# Learned estimates of DFT results for materials that may not exist (not calculations)

| compound | symmetry | theory | shear modulus [GPa] |
|---|---|---|---|
| Mg2Ni5Ti | I4/mmm | ML-r²SCAN | 73 |
| Ni9Cu6Cr8Ta12 | P6/mmm | ML-r²SCAN | 105 |
| Cu4Si4AsPIr4 | P4/mmm | ML-r²SCAN | 70 |
| SrAgPtSb2 | P4/nmm | ML-r²SCAN | 23.8 |